# Approximate values from a learned model for known or invented materials

triclinic Sr2HBrO6 in P1 / ML-r²SCAN / me*: 0.9 m_e
Cs6VTe3Br2Cl3F12 in Cmm2 / ML-r²SCAN / me*: 16 m_e